According to ML-r2SCAN, Sm$_{3}$Ge$_{2}$SO$_{8}$ (space group Pbca, #61) (temperature: 300 K) has a κ$_{L}$ along c of 2.79 W/(m·K).